Within ML-DFT (r2SCAN), Hf2Pt9Si (P4/mmm) is found to have an Im ε_inter at ħω = 1.25 eV of 27.4.
HfNb2VC3N (P4/mmm) was studied in ML-DFT (r2SCAN), where its unscreened Drude ħω_p equals 4.57 eV.
GeY2Sn2 (C2/m) was studied in ML-DFT (r2SCAN), where its avg. Im ε_inter for λ from 800 to 2500 nm equals 35.0.
Mg15Ni3Ir8Pt4 (I-4c2) was studied in ML-DFT (r2SCAN), where its ρ0λ product equals 16.0 ×10⁻¹⁶ Ω m².
AgV(SeO4)2 (C2/m) was studied in ML-r2SCAN+U, where its second-order elastic constant C66 equals 28.4 GPa.
RbNa2Ag3As2 (R-3m) was studied in ML-hybrid DFT (HSE06), where its predicted direct band gap equals 0.99 eV.
Ac2FeGaO6 (R32) was studied in ML-DFT (r2SCAN), where its predicted direct band gap equals 1.98 eV.
MgNiZr (Pnma) was studied in ML-DFT (r2SCAN), where its unscreened Drude ħω_p equals 3.32 eV.
Within ML-DFT (r2SCAN), Na2RuNbO6 (Imma) is found to have an energy of the lowest non-ferromagnetic order relative to the ferromagnetic state of -129 meV per magnetic atom.
Within ML-r2SCAN+U, VZn2CdO6 (C2/c) is found to have an energy span of the magnon dispersion of 48 meV.
Na2Fe2N3O8F7 (Aea2) was studied in ML-r2SCAN+U, where its CB1–CB2 separation within the CBM spin channel equals 0.00 eV.
Ti2NH (P3m1) was studied in ML-DFT (r2SCAN), where its Im ε_inter at ħω = 1 eV equals 36.1.